ErPd2Ba2 (space group No. 43) was studied in ML-hybrid DFT (HSE06) (remark: 4f levels left out), where its predicted band gap equals 0.00 eV.
FeMn2GeC(1 0 5) (space group No. 74) was studied in ML-DFT (r2SCAN), where its surface energy equals 1.52 J/m2.
the tetragonal MgF2 (100)/cubic Ir (110) interface was studied in ML-r²SCAN+rVV10 (remark: this method failed a lab check), where its work of separation equals 0.76 J/m².
Within ML-DFT (r2SCAN), LiAsF6·Fe2O (space group No. 74) is found to have a static dielectric constant of 7.9.